According to ML-r2SCAN with hybrid band edges, amorphous Pr0.6Co0.4O1.29N0.14 on 4H-SiC (remark: a learned potential made the glass; this method failed a lab check; 4f levels left out) has a CBO (Pr0.6Co0.4O1.29N0.14 minus 4H-SiC) of 0.0 eV. At the ML-r2SCAN with hybrid band edges level, amorphous Ca2Lu2O5 on 4H-SiC (remark: a learned potential made the glass; this method failed a lab check) shows a CBO (Ca2Lu2O5 minus 4H-SiC) of -0.4 eV.